Compound & Space group & Case & Functional & Result \\
\hline
La5Pb3C(10-10) & P6_3/mcm, hexagonal & - & ML-RPBE & adsorption energy of H by RPBE -0.5 eV \\
WFeIr2 & Cmcm, orthorhombic & neutral Fe-site vacancy (VFe), Fe-rich growth conditions & ML-DFT (r2SCAN) & formation energy 2.3 eV \\